PdIrLa₂ in P2₁/m, #11, Ir–La antisite pair, charge: 0 / ML-DFT-r2SCAN / total energy change on exchanging the positions of two nearby atoms: 4.76 eV
Be₂ZnSe₃ in Imm2, #44, substitutional As on the Se site / ML-DFT-HSE06 (remark: further charges may be stable) / charge-state transition level (0/-1) referenced to the VBM: 0.85 eV